Output of a DFT surrogate for real and hypothetical materials (not calculations)

Within ML-r2SCAN, Zr₂TaN₃ (space group #164) is found to have an electrical resistivity at 300 K of 21.8 μΩ·cm. Au₅Ti₃Sr (space group #12) was studied in ML-r2SCAN, where its electrical resistivity at 300 K equals 89 μΩ·cm. InCuScY (space group #216) was studied in ML-r2SCAN, where its electrical resistivity at 300 K equals 46.3 μΩ·cm. Within ML-r2SCAN, BeZr (space group #166) is found to have an electrical resistivity at 300 K of 40.2 μΩ·cm.